Neural-network predictions for materials that may not exist.

Calculations on monoclinic lithium metaarsenite [P21/c, #14] with ML-r2SCAN+rVV10 yield an electron band mass of 1.28 m_0.
Calculations on Na8Ti8S31 [P1] with ML-r2SCAN+rVV10 yield an electron band mass of 4.5 m_0.
Calculations on triclinic C15H14BrNO [P-1, #2] with ML-r2SCAN+rVV10 yield an electron band mass of 6.3 m_0.
With ML-r²SCAN, we obtain for rhombohedral SrMg4O5 [R-3, #148] an electron band mass of 0.41 m_0.
With ML-r2SCAN+rVV10, we obtain for Li2CdSnS4 [C2] an electron band mass of 0.36 m_0.
With ML-r2SCAN+rVV10, we obtain for monoclinic ordered Ba1.5Sr0.5MnS3 [P21, #4] an electron band mass of 0.98 m_0.
With ML-r2SCAN+rVV10, we obtain for tetragonal Ba2Ge2Te [P-4, #81] an electron band mass of 0.63 m_0.
Calculations on monoclinic CaGeO2(OH)2 [Cc, #9] with ML-r²SCAN yield an electron band mass of 0.45 m_0.
Calculations on orthorhombic P5H12AlN [P212121, #19] with ML-r2SCAN+rVV10 yield an electron band mass of 1.40 m_0.
With ML-r²SCAN, we obtain for monoclinic Rb3BP2 [C2/c, #15] an electron band mass of 0.73 m_0.
Calculations on rhombohedral Na2SiOS2 [R-3, #148] with ML-r2SCAN+rVV10 yield an electron band mass of 0.41 m_0.
With ML-r2SCAN+U, we obtain for tetragonal MnTeMoO6 [P42nm, #102] an electron band mass of 2.07 m_0.
Calculations on H24C29SBrN3O7 [P1] with ML-r2SCAN+rVV10 yield an electron band mass of 12.8 m_0.
With ML-r²SCAN, we obtain for triclinic LiMn6O12 [P1, #1] an electron band mass of 4.4 m_0.
Calculations on triclinic C15H14N3O2Pd [P-1, #2] with ML-r2SCAN+rVV10 yield an electron band mass of 7.8 m_0.
Calculations on orthorhombic magnesium molybdate [Cmcm, #63] with ML-r²SCAN yield an electron band mass of 4.7 m_0.